A fitted model's guesses for possibly hypothetical materials

According to ML-HSE06 with spin–orbit coupling, the Zn0.625Mg0.375S0.9375Te0.0625–In0.6875Al0.3125As0.4375P0.5625 heterointerface on a (001) GaSb substrate (remark: this method failed a lab check) has a ΔE_v (first layer relative to the second layer) of -0.68 eV.
According to ML-DFT-r2SCAN, the (010) V4RbO10F surface (space group Cm, monoclinic) has an ionisation energy of 7.04 eV.